Li3Mg2TaO6 (C2/m) by ML-r2SCAN -> mh 2.3 m_e
MgSnN2 (I-42d) by ML-HSE06 with spin-orbit coupling where it matters, averaged at 300 K, over all directions -> avg. mh* at the HSE06 level 1.4 m_e